# Predictions of a model fitted to DFT for materials that may not exist

We ran ML-r2SCAN meta-GGA on SrPtIn (P2$_{1}$3, cubic) and found that its intensity reflection coefficient at 650 nm is 47.8 %.
We ran ML-r2SCAN meta-GGA on CeRh$_{6}$Ge$_{4}$ (P$\bar{6}$m2, hexagonal) and found that its intensity reflection coefficient at 650 nm is 54.8 %.